Fm-3m CoSi2(110) on Fm-3m CaO(100) | ML-r2SCAN+rVV10 with HSE06 band edges (remark: this method failed a lab check) | Schottky barrier Φn 2.66 eV